Surrogate-model predictions for possibly hypothetical materials

ML-r²SCAN run on Ba₂Zn₃SeS₄ [Cmc2₁, #36] (remark: without LO-TO splitting) finished: ω_max(Γ) = 348 cm⁻¹
ML-r²SCAN run on KNaAmTaO₅ [P4/nmm, #129] (remark: without LO-TO splitting) finished: ω_max(Γ) = 806 cm⁻¹
ML-r²SCAN+rVV10 run on SbAs₃Se₃S₃ [P1̄, #2] (remark: without LO-TO splitting) finished: ω_max(Γ) = 347 cm⁻¹
ML-PBE0 run on RaHf₁₅O₃₁ [P1, #1] (remark: without LO-TO splitting) finished: ω_max(Γ) = 809 cm⁻¹
ML-r²SCAN+U run on Y2V7NiAgO18 [Pc] (remark: without LO-TO splitting) finished: ω_max(Γ) = 833 cm⁻¹
ML-r²SCAN run on Sr₂ErBiO₆ [P2₁/c, #14] (remark: without LO-TO splitting) finished: ω_max(Γ) = 669 cm⁻¹
ML-r²SCAN+U run on CVO₃ [R3m, #160] (remark: without LO-TO splitting) finished: ω_max(Γ) = 1520 cm⁻¹
ML-r²SCAN run on K₂CaH₃F [C2, #5] (remark: without LO-TO splitting) finished: ω_max(Γ) = 1035 cm⁻¹
ML-r²SCAN run on Mg₃InN₃ [P4₁, #76] (remark: without LO-TO splitting) finished: ω_max(Γ) = 667 cm⁻¹
ML-r²SCAN+U run on Ba₇Cr(BO₃)₆ [P1̄, #2] (remark: without LO-TO splitting) finished: ω_max(Γ) = 1314 cm⁻¹
ML-r²SCAN+rVV10 run on WOBr4 [I4] (remark: without LO-TO splitting) finished: ω_max(Γ) = 702 cm⁻¹
ML-r²SCAN run on ScIn₂F₅ [I4/mmm, #139] (remark: without LO-TO splitting) finished: ω_max(Γ) = 502 cm⁻¹